Surrogate-model predictions

Q: What does estimated r2SCAN+rVV10 give for tetragonal CoGa3(111) with a hexagonal LaGa2(0001) overlayer?
A: The work of separation (WoS) is 2.58 J/m².

Q: What does estimated r2SCAN+rVV10 give for the Ti(0001)/ilmenite-structured ZnTiO3(10−14) interface (remark: this method failed a lab check: a work of adhesion's change between two substrates)?
A: The interfacial cleavage energy is 3.53 J/m².

Q: What does estimated r2SCAN+rVV10 give for trigonal BaMg2Bi2(10-11) with a face-centered cubic Pt(111) overlayer (remark: this method failed a lab check: work of separation)?
A: The work of separation (WoS) is 1.87 J/m².

Task: estimate the estimated r2SCAN+rVV10 result for hexagonal close-packed Os(10-11) with a cubic CoAl(110) overlayer.
Answer: work of separation (WoS) 5.17 J/m²

Task: estimate the estimated r2SCAN+rVV10 result for the Rh(001)/Ta-terminated ε-Fe2N-structured Ta2N(10−11) interface (remark: this method has passed no lab check, and failed one on pairs that react).
Answer: interfacial cleavage energy 6.02 J/m²

Q: What does estimated r2SCAN+rVV10 give for the Pb(001)/valentinite-structured Sb2O3(100) interface (remark: this method failed a lab check: a work of adhesion's change between two substrates)?
A: The interfacial cleavage energy is 0.22 J/m².

Task: estimate the estimated r2SCAN+rVV10 result for face-centered cubic Ac(111) with a monoclinic TaSb2(001) overlayer.
Answer: work of separation (WoS) 2.21 J/m²

Task: estimate the estimated r2SCAN+rVV10 result for P63/mmc Hf(10-11) on P63/mmc RhTe(10-10).
Answer: work of separation (WoS) 3.55 J/m²

Task: estimate the estimated r2SCAN+rVV10 result for mullite-type Bi2Al4O9(010) with a TiAl3-type NbGa3(001) overlayer (remark: this method failed a lab check: work of separation).
Answer: work of separation (WoS) 0.53 J/m²

Q: What does estimated r2SCAN+rVV10 give for NiAl(110) on LaOCl(001) (matlockite structure) (remark: this method failed a lab check: a work of adhesion's change between two substrates)?
A: The interfacial cleavage energy is 0.31 J/m².

Task: estimate the estimated r2SCAN+rVV10 result for Pa-3 ZnSe2(110) on Pa-3 RuTe2(110).
Answer: work of separation (WoS) 1.09 J/m²

Task: estimate the estimated r2SCAN+rVV10 result for monoclinic Nb2O5(001) with a NaCl-type KH(110) overlayer.
Answer: work of separation (WoS) 0.88 J/m²

Task: estimate the estimated r2SCAN+rVV10 result for I4/mmm Gd2BiO2(001) on F-43m ZnTe(100) (remark: this method failed a lab check: work of separation).
Answer: work of separation (WoS) 1.9 J/m²

Task: estimate the estimated r2SCAN+rVV10 result for tetragonal Ba2OTe(001) with a cubic Cs2SnCl6(100) overlayer.
Answer: work of separation (WoS) 0.21 J/m²

Task: estimate the estimated r2SCAN+rVV10 result for hexagonal MnAs(10-10) with a cubic Ir(111) overlayer.
Answer: work of separation (WoS) 2.96 J/m²

Q: What does estimated r2SCAN+rVV10 give for the Cu(001)/rhombohedral trifluoride-structured AlF3(10−10) interface (remark: this method failed a lab check: a work of adhesion's change between two substrates)?
A: The interfacial cleavage energy is 0.26 J/m².